CuPd(110) on top of MgWO₄(1̄11) (wolframite type) was studied in ML-r2SCAN+rVV10 with HSE06 band edges, where its electron barrier equals 1.07 eV.
A (110)-oriented surface of CsSi₂Ta₈Te₈ [P422] was studied in ML-DFT-r2SCAN, where its surface energy equals 0.08 J/m².
Within ML-r2SCAN+rVV10, a (100)-oriented surface of SrMg₄Sn₂ intermetallic [P4₂/mnm] is found to have a surface energy of 0.81 J/m².
Within ML-DFT-HSE06, K₄Na₂O₃Pb₃Te₃ [P1̄] is found to have an electronic permittivity of 5.25.